| formula | symmetry | system | theory | remark | result |
|---|---|---|---|---|---|
| β-Ga₂O₃/β-Al₀.₇₅In₀.₅Ga₀.₇₅O₃ heterojunction on β-Al₁.₅Ga₀.₅O₃(2̄01) | - | - | an ML model of a dielectric-dependent hybrid with spin–orbit coupling | this method failed a lab check | conduction band step from the first layer to the second layer 0.08 eV |
| SrSnO₃/SrSn₀.₇₅Zr₀.₂₅O₃ heterojunction on SrSn₀.₇₅Ti₀.₂₅O₃(001) | - | - | an ML model of a dielectric-dependent hybrid with spin–orbit coupling | this method failed a lab check | valence band step from the second layer to the first layer -0.04 eV |
| (3 1 1̄)-oriented monoclinic Ho₂V₂B₃ surface | C2/m, no. 12 | - | ML-PBEsol | - | surface energy σ 1.87 J m⁻² |
| orthorhombic Cu₂RhS₃ | Cmc2₁, no. 36 | interstitial copper diffusion, ion charge: 1, path: the easiest | ML-HSE06 on a learned potential's paths | - | activation energy for migration 0.19 eV |
| MgGaAlSnO6 | Pna21 | - | ML-r²SCAN | - | estimated energy band gap 3.28 eV |
| Cu2HgSnS4 | I-42m | Ag on Hg's site, in the growth that favours it most | ML-r2SCAN with HSE06 band edges | further charges may be stable | ΔHf (EF = E_VBM + Eg/2) 0.41 eV |
| Au(001) on LaAlO3(10−10) (rhombohedral perovskite structure) | - | - | ML-r2SCAN+rVV10 | this method failed a lab check | W_sep 0.82 J m⁻² |
| tetragonal Li₅MnN₄ | P4/ncc, no. 130 | - | ML-HSE06 | - | estimated energy band gap 1.75 eV |
| P4/nmm Bi2OS2(001) on R-3 NiTiO3(0001) | - | - | ML-r2SCAN+rVV10 with HSE06 band edges | - | valence band step from the substrate to the film 1.02 eV |
| non-crystalline (MgO)₀.₇₅(In₂O₃)₀.₁₇₅(Ga₂O₃)₀.₀₇₅ | - | - | ML-r2SCAN with HSE06's shift | a learned potential made the glass; this method failed a lab check | estimated band gap energy by the Tauc method 3.01 eV |
| tetragonal Zn₃CdTe₄ | P4̄m2, no. 115 | antisite cadmium on the zinc sublattice, under the most favorable growth conditions for the defect | ML-r2SCAN+rVV10 with HSE06 band edges | further charges may be stable | ΔHf (EF = E_VBM + Eg/2) 0.02 eV |
| non-crystalline (Al₂O₃)₀.₆₂₄(P₂O₅)₀.₂₁₁(GeO₂)₀.₁₆₅ | - | - | ML-r2SCAN+rVV10 | a learned potential made the glass | density 3.07 g/cm³ |
| (3 1 0)-oriented cubic Y₁₇Zn₁₂ surface | I4̄3m, no. 217 | - | ML-r²SCAN | - | work function 3.22 eV |
| interface between Ti₃Cu₄ and ZnO(101̄0) | - | - | ML-r2SCAN with HSE06 band edges | this method failed a lab check | n-type Schottky barrier -0.26 eV |
| Rh2NbZr | P4/nmm | - | ML-r²SCAN | - | estimated energy band gap 0.00 eV |
| hexagonal LuInO₃ | P6₃cm, no. 185 | oxygen monovacancy | ML-HSE06 | further charges may be stable | donor level (+/0) above Ev 2.79 eV |